Output of a DFT surrogate for real and hypothetical materials

Calculations on Pm-3m Ca3BiN(110) on Fm-3m Cs2SnCl6(100) with ML-r²SCAN+rVV10 (remark: this method failed a lab check) yield a work of separation of 0.47 J/m².
Calculations on In(101)/rutile-type GeO2(110) with ML-r²SCAN+rVV10 with HSE06 band edges yield an electron barrier of 0.42 eV.
With ML-r2SCAN meta-GGA, we obtain for the (100) surface of MgBeTe2 (I-42d) (from the bulk band edges) an ionization energy of 6.05 eV.
With ML-r2SCAN meta-GGA, we obtain for CsIn4Ga3 (11-26) (#166) a work function of 3.35 eV.
With ML-r2SCAN meta-GGA, we obtain for Ca4Ta2Nb2S7O7 (#62) a bulk modulus of 62 GPa.
With ML-r2SCAN meta-GGA, we obtain for Cd in Rh at 650 K a free energy of segregation to grain boundaries of -0.59 eV.
With ML-DFT (PBEsol), we obtain for ScPd2Al (#82) a phonon-limited resistivity at 300 K of 34.1 μΩ cm.
With ML-r²SCAN+rVV10, we obtain for bilayer TaMnTe3 (remark: this method failed a lab check) a work of separation of 0.327 J/m².
With ML-r2SCAN meta-GGA, we obtain for amorphous Ni92Pb8 oxide (remark: a learned potential made the glass) a static dielectric constant of 13.7.
With ML-r²SCAN+rVV10 with HSE06 band edges, we obtain for hexagonal SrCuAs(0001) covered by β-Ta2N(0001) (remark: this method failed a lab check) an electron barrier of 0.84 eV.
With ML-r²SCAN with HSE06 band edges, we obtain for a Cu3Se2/AlN(10-10) Schottky junction (remark: this method failed a lab check) an electron barrier of 3.12 eV.
Calculations on a Ti(0001) contact to 1L SnS2 with ML-r²SCAN+rVV10 yield a unrelaxed work of separation of 8.71 J/m².
Calculations on LiNbAl4SiTeO14 (#19) with ML-r2SCAN meta-GGA yield a static dielectric constant of 12.6.
Calculations on Pt2ZnAl (112) (#139) with an ML model of the study of adsorption in HSE06+D4 (starting from r²SCAN's structures) yield an adsorption energy of H2O by HSE06+D4 of -0.74 eV.
Calculations on GaAs0.0625Sb0.9375/In0.25Al0.625Ga0.125As on AlAs0.625P0.375(001) with ML-HSE06 + SOC (remark: this method failed a lab check) yield a hole barrier from the first layer into the second of 1.39 eV.
With ML-HSE06 hybrid DFT, we obtain for interstitial Ga in CsK2Ga9 (#119) (remark: further charges may be stable) a transition level above valence band (0/-1) of 0.51 eV.
With ML-r2SCAN meta-GGA, we obtain for Eu5Al5Ge (0001) (#187) a surface energy of 0.79 J/m2.
With an ML model of a dielectric-dependent hybrid + SOC, we obtain for the K0.5Na0.5TaO3–Sr0.5Pb0.5TiO3 heterointerface on a (001) NdScO3 substrate (remark: this method failed a lab check) a hole barrier from the first layer into the second of -1.02 eV.
Calculations on Rb3NaNp2O8 (#164) with ML-HSE06 hybrid DFT yield a predicted band gap of 3.27 eV.
With ML-r²SCAN+U, we obtain for Cs6Mn6OF17 (#139) (temp. 300 K) an isotopically pure lattice thermal conductivity of 1.48 W/(m K).
With ML-r2SCAN meta-GGA, we obtain for C11H13BrO (P21) an electronic permittivity by r2SCAN of 2.77.
With an ML model of a dielectric-dependent hybrid + SOC, we obtain for the SrHfO3–AgNbO3 heterointerface on a (001) KNbO3 substrate (remark: this method failed a lab check) a hole barrier from the first layer into the second of -1.23 eV.
Calculations on SrGaF5 (#71) with ML-r2SCAN meta-GGA yield a formation energy of -3.43 eV/atom.
Calculations on Mg2HgO3 (#194) with ML-r2SCAN meta-GGA (remark: without LO-TO splitting) yield a highest zone-center phonon frequency of 683 cm-1.